Machine-learning estimates, not calculations

{"compound": "cubic CdS(110) with a cubic CoAl(110) overlayer", "method": "ML-predicted r2SCAN+rVV10", "remark": "this method failed a lab check: work of separation", "ideal work of separation [J m-2]": 1.7}
{"compound": "interface between AgMg(110) and LaGaO3(010)", "method": "ML-predicted r2SCAN+rVV10", "remark": "this method failed a lab check: a work of adhesion's change between two substrates", "ideal work of separation [J m-2]": 2.43}